Within an ML model of a learned potential, amorphous Ge42Te8S34Se16 is found to have a density of 3.88 g/cm3.